Surrogate-model predictions

{"formula": "monoclinic HfO2", "sg": "P21/c", "case": "nearest-neighbor pair of lanthanum in place of one hafnium atom and barium at a hafnium site", "xc": "surrogate HSE06", "pair binding energy (Ba_Hf(+1) + La_Hf(0) → Ba_Hf–La_Hf(+1)) [eV]": 0.46}
{"formula": "θ-Al2O3", "case": "one F atom in an interstitial position adjacent to interstitial Cu", "xc": "estimated HSE06", "binding energy (Fermi level at the conduction band's bottom) [eV]": 0.09}
{"formula": "HfZrO4", "sg": "Pc", "case": "B substituting for Zr adjacent to Re on the Hf sublattice, an ordered alloy", "xc": "ML-HSE06", "defect-pair binding energy for B_Zr(-1) + Re_Hf(-3) → B_Zr–Re_Hf(-4) [eV]": 0.11}
{"formula": "4H-SiC", "case": "single B atom replacing C adjacent to Mg on the Si sublattice", "xc": "surrogate HSE06", "binding energy with pair and constituents neutral [eV]": 1.4}
{"formula": "alpha-quartz SiO2", "case": "complex of Cd substituting for Si and a Na atom occupying a Si site", "xc": "surrogate HSE06", "energy gain upon Cd_Si(-2) + Na_Si(-1) → Cd_Si–Na_Si(-3) [eV]": -0.05}